| formula | symmetry | theory | remark | predicted V(dE_g/dV) [eV] |
|---|---|---|---|---|
| PCl3 | Pnma | ML-r²SCAN+rVV10 | - | 1.37 |
| Al3VO6 | R-3, No. 148 | ML-r²SCAN+U | - | 0.29 |
| 8H hexagonal perovskite Ba2CrTaO6 | - | ML-r²SCAN+U | - | 3.24 |
| CuMgPt2O6 | Cmmm, No. 65 | ML-r²SCAN+U | - | -1.53 |
| GaAsF6 | C2/m, No. 12 | ML-r²SCAN+rVV10 | - | -0.54 |
| Na2MgH4 | I41/acd, No. 142 | ML-r2SCAN | - | -1.96 |
| Sr2SiO4 | P-3m1, No. 164 | ML-r2SCAN | - | -4.73 |
| Li2CuAsF6 | P21/c, No. 14 | ML-r2SCAN | - | 0.76 |
| KBa3Ir2O9 | P21, No. 4 | ML-r2SCAN | - | 0.27 |
| Cs3Li2Ce3AgS9 | Cc, No. 9 | ML-r²SCAN+rVV10 | - | -0.30 |
| RbCeAgS3 | Cmcm, No. 63 | ML-r²SCAN+rVV10 | - | -0.69 |
| (NH4)2TiF5 | Pnma, No. 62 | ML-r²SCAN+U+rVV10 | - | 0.23 |
| C14H16N14Co | C2/m, No. 12 | ML-r²SCAN+rVV10 | - | 0.22 |
| C9H9BrO3 | P21, No. 4 | ML-r²SCAN+rVV10 | - | 1.43 |
| BaAlBr5 | C2/m, No. 12 | ML-r²SCAN+U | - | -0.26 |
| YLiTeS | Cmm2, No. 35 | ML-r2SCAN | - | 2.32 |
| BaSrHgP2 | Cmc21, No. 36 | ML-r²SCAN+rVV10 | - | -1.92 |
| Mg2AsBr | I-42d, No. 122 | ML-r²SCAN+rVV10 | - | -3.03 |
| Li4CdZnIn4Se4S6 | P21/m, No. 11 | ML-r2SCAN | - | -2.05 |
| TiCo3H8Pb2F17 | P1, No. 1 | ML-r²SCAN+U+rVV10 | - | 1.75 |
| Ga2GeO5 | Pnma | ML-r2SCAN | - | -7.25 |
| Ca2Mn2O7 | P-1, No. 2 | ML-r²SCAN+U | - | 0.09 |
| MnBr2·4H2O | P21/c | ML-r²SCAN+U | - | -0.97 |
| ReCS4N3H6 | P-1, No. 2 | ML-r²SCAN+rVV10 | - | 1.65 |
| Mg6CuZnO8 | P4/mmm | ML-r2SCAN | - | 1.29 |
| RbCuNb3Br9 | P-1, No. 2 | ML-r2SCAN | - | 0.25 |
| SmEu3MgCu3O16 | P-1 | ML-r2SCAN | 4f levels left out | -0.25 |
| Cs3OCl | Pnma, No. 62 | ML-r²SCAN+rVV10 | - | -3.53 |
| CsBa5Ru2H12OF | P4/m, No. 83 | ML-r2SCAN | - | -0.75 |
| BaAgGdF6 | P312, No. 149 | ML-r2SCAN | - | 0.36 |